These calculated values have been blurred a little, so none is exact.

Note that the approximate HSE06 + spin-orbit coupling hole barrier from the first layer into the second for the interface of In₀.₁₈₇₅Al₀.₃₇₅Ga₀.₄₃₇₅N with Ga₀.₉₃₇₅In₀.₀₆₂₅N, (0001) orientation, at the in-plane lattice constant of GaN (remark: this method failed a lab check: barrier for holes) is -0.07 eV.
The approximate HSE06 + spin-orbit coupling hole barrier from the first layer into the second for the interface of Ga₀.₃₁₂₅Al₀.₆₈₇₅Sb with Ga₀.₉₃₇₅In₀.₀₆₂₅Sb, (001) orientation, at the in-plane lattice constant of In₀.₀₆₂₅Ga₀.₉₃₇₅Sb is about -0.37 eV.
System: Ba0.5Ca0.5GeO3/SrHf0.5Ti0.5O3 on SrTiO3(001); functional: approximate dielectric-dependent hybrid + spin-orbit coupling; hole barrier from the first layer into the second: 0.35 eV.
What does approximate HSE06 + spin-orbit coupling give for the hole barrier from the first layer into the second of the interface of Al₀.₃₁₂₅Ga₀.₆₈₇₅As₀.₄₃₇₅P₀.₅₆₂₅ with GaAs, (110) orientation, at the in-plane lattice constant of GaAs? -0.41 eV.
Approximate HSE06 + spin-orbit coupling puts the hole barrier from the first layer into the second for the interface of GaSb with Ga₀.₈₇₅In₀.₁₂₅Sb, (001) orientation, at the in-plane lattice constant of GaSb at 0.01 eV.
For AlP/In0.125Ga0.875As0.4375P0.5625 on AlP(001), the hole barrier from the first layer into the second at the approximate HSE06 + spin-orbit coupling level of theory is -1.23 eV.
